Rough figures, taken from calculations and perturbed at random

At the approximate HSE06 level, N atom at an interstitial site [+3] in Al2O3 (corundum) (remark: r2SCAN's barrier changed by +0.36 eV from the smaller supercell to the larger, so it may not be converged in the cell's size) shows a migration enthalpy (in all three dimensions) of 3.65 eV.
At the approximate r2SCAN level, Cl in interstitial configuration, q = +1 in GeO2 (rutile) shows a migration enthalpy (along [0 0 1]) of 0.59 eV.
According to approximate r2SCAN, vacancy-assisted Sb on Si sites (with V_Si) in the +1 charge state in SiC (3C, unpaired electrons: 2) has a migration barrier (in all three dimensions) of 5.9 eV.
At the approximate r2SCAN level, Al_i(+1) in BN (hexagonal) shows a rate-limiting migration barrier (within the (0 0 1) plane) of 0.47 eV.
According to approximate HSE06, platinum migration by the interstitial mechanism in In2O3 in Ia-3 (bixbyite, charge +2) (remark: r2SCAN's barrier changed by +0.32 eV from the smaller supercell to the larger, so it may not be converged in the cell's size) has a migration energy (in all three dimensions) of 1.17 eV.
According to approximate r2SCAN, C on interstitial sites in charge state +4 in rhombohedral LaAlO3 has an activation energy for migration (within the (0 0 1) plane) of 2.26 eV.
At the approximate r2SCAN level, substitutional C on the O sublattice diffusing with a O vacancy, q = -2 in Y2O3 in Ia-3 (bixbyite) (remark: At the highest saddle the closed shell isn't the lowest electronic state) shows a kinetic barrier to long-range diffusion (in all three dimensions) of 2.52 eV.
At the approximate HSE06 level, interstitially diffusing Pt in charge state 0 in orthorhombic Si2N2O shows a migration barrier (along [0 0 1]) of 0.78 eV.